Calculated results with some random noise added

compound; space group; system; functional; result
zircon-type HfSiO4; -; Si(Hf); approximate HSE; transition level below conduction band (-1/-2) 1.6 eV
diamond cubic Si; -; N(Si); approximate HSE; transition level below conduction band (+1/0) 0.45 eV
molybdenite (MoS2); P63/mmc; nearest-neighbor Cl(S)–V(S) pair; approximate HSE; transition level below conduction band (0/-1) 0.64 eV